Estimates, from a fitted model

# ML-estimated bulk modulus B [GPa]; ML-estimated Debye temperature Θ_D [K]
KSrAlF6: 49.5 370
V7Fe: 178 440
SiC3Se4: 9.2 140
EuCO3: 70 360
LiRuBr3Cl: 16.6 160
NiGe(BO3)2: 183 740
CsAsCF8: 9.1 150
YIr3: 207 200